- Zn(0001) on NaTaO3(120) (orthorhombic perovskite structure): ML-r2SCAN+rVV10 with HSE06 band edges electron injection barrier -0.02 eV
- Pd (111)/LaPO4 (010): ML-r2SCAN+rVV10 (remark: this method failed a lab check) work of separation W_sep 0.71 J/m²
- β-(Al0.625Ga0.375)2O3/β-Al0.75In0.25GaO3 on β-In0.5Ga1.5O3(−201): an ML model of a dielectric-dependent hybrid + spin-orbit coupling (remark: this method failed a lab check) band offset CBM(second layer) − CBM(first layer) -0.41 eV
- Ir10Cu2Au16Be12Cd2Ga3 (space group #12): ML-r2SCAN estimated bandgap 0.00 eV
- TaCu4Ga3 (116) surface (space group #139): ML-r2SCAN surface energy 1.35 J/m²
- BaLaTbCuO5 (space group #65): ML-r2SCAN+rVV10 shear modulus 68 GPa
- AlInGaAgTeSe2 (space group #186): ML-G0W0 with spin-orbit coupling estimated bandgap 1.14 eV
- Dy4Cu3GeP3Pd (space group #187): ML-r2SCAN B0 109 GPa
- Sr2Mg12Cd3S17 (space group Pmn21): ML-r2SCAN and r2SCAN+rVV10 ε(0) 7.8
- amorphous Ag58Ga33Y9 oxynitride with 17% N: ML-r2SCAN+rVV10 (remark: a learned potential made the glass) Young's modulus of elasticity 76 GPa
- TiSi on top of ZrO2: ML-r2SCAN (remark: a learned potential made the glass) unrelaxed work of separation 2.46 J/m²
- Li2SC3 (010) surface (space group #51): ML-r2SCAN surface energy 0.19 J/m²
- LaPSe3S (space group #2), F at the S position, growth conditions most conducive to defect formation: ML-r2SCAN+rVV10 with HSE06 band edges (remark: further charges may be stable) formation energy for EF in the middle of the band gap 1.33 eV
- Hf4Al4Ga3Au2 (space group P6/mmm): ML-r2SCAN estimated bandgap 0.00 eV
- Co55Ta45 amorphous alloy: ML-r2SCAN (remark: a learned potential made the glass; the modulus is about 15% above a fully relaxed glass's) Young's modulus of elasticity 162 GPa
- cubic BaF2 (110) on cubic Si (111): ML-r2SCAN+rVV10 with HSE06 band edges band offset VBM(film) − VBM(substrate) -5.25 eV
- In6Ga3Ru4Pt8 (space group #220): ML-HSE06 estimated bandgap 0.00 eV
- Ba8AlGe4Pb3 (space group F-43m), neutral Al vacancy, Al-rich: ML-r2SCAN ΔEf 0.53 eV
- GaLa4P5 (space group #44), O at the Ga position: ML-r2SCAN with HSE06 band edges (remark: further charges may be stable) charge-state transition level (0/−) referenced to the VBM 0.27 eV
- Pr3Fe4Pb4 (space group #71): ML-r2SCAN electrical resistivity at 300 K 122 micro-ohm cm
- tetragonal Ga2AsP (112) [zincblende (110)] on monoclinic Ga4GeO8 (20-1): ML-r2SCAN+rVV10 with HSE06 band edges band offset VBM(film) − VBM(substrate) 3.80 eV
- TaRh3 (space group Pm-3m), (111) surface: ML-r2SCAN E_ads(H) from r2SCAN -0.91 eV
- Sr2(H2PO3)2(C2O4) (space group #15): ML-r2SCAN+rVV10 shear modulus 26.0 GPa
- LaAu2In (space group #225): ML-r2SCAN ωp 5.82 eV